Properties predicted by machine learning for possibly hypothetical materials (not simulated directly):

InSiTe3 (2L) by ML-r2SCAN+rVV10 (remark: this method failed a lab check) → energy per unit area required to separate the layers 0.260 J m⁻²
Ca(001)/N-ended ε-Fe2N-structured Ta2N(−12−11) by ML-r2SCAN+rVV10 (remark: this method failed a lab check) → reversible work per unit area to separate the interface into two free surfaces 1.94 J m⁻²
PtSn(10-11) (P6_3/mmc)/Bi(01-12) (R-3m), coincidence cell 2 by ML-r2SCAN+rVV10 (remark: this method failed a lab check) → work per unit area to separate the interface into two free surfaces 1.50 J m⁻²
RbTaB2O6 (Pmn2_1, No. 31), Rb self-interstitial by ML-r2SCAN with HSE06 band edges (remark: further charges may be stable) → (+/0) charge transition level above the VBM 4.59 eV